Estimated by a model fitted to DFT

1. monoclinic HfO2, nearest-neighbor pair of La substituting for Hf and substitutional K on the Hf sublattice: ML-estimated HSE06 (remark: shallow levels aren't counted) location of ε(0/-1) above the valence band edge 1.14 eV
2. α-Al2O3, B on Al's site next to Fe on Al's site: surrogate HSE06 (remark: shallow levels aren't counted) transition level above valence band (-3/-4) 7.99 eV